Surrogate-model predictions

At the ML-r2SCAN+rVV10 level, NdN(100) (Fm3̄m) deposited on PtP₂(100) (Pa3̄) shows an ideal work of separation of 1.74 J/m2.
At the ML-r2SCAN+rVV10 level, F-43m CdTe(110) on P42/m PdS(101) shows an ideal work of separation of 1.07 J/m2.
At the ML-r2SCAN+rVV10 level, Fm-3m ThN(100) on I41/a AgTcO4(001) (remark: this method failed a lab check: work of separation) shows an ideal work of separation of 4.44 J/m2.
According to ML-r2SCAN+rVV10, P4/mmm CoPt(100) on R-3m HgIn(01-12) has an ideal work of separation of 2.78 J/m2.
According to ML-r2SCAN+rVV10, MgO(100) (Fm3̄m) deposited on NaI(100) (Fm3̄m) has an ideal work of separation of 0.26 J/m2.
According to ML-r2SCAN+rVV10, Nb₅Te₄(100) (I4/m) deposited on Ir₂Si(010) (Pnma) has an ideal work of separation of 1.3 J/m2.
At the ML-r2SCAN+rVV10 level, ZrSi(010) (Cmcm) deposited on CaO(100) (Fm3̄m) (remark: this method failed a lab check: work of separation) shows an ideal work of separation of 0.71 J/m2.
According to ML-r2SCAN+rVV10, Pm-3m ScPd3(100) on Pm-3m Pd3Sn(111) has an ideal work of separation of 3.26 J/m2.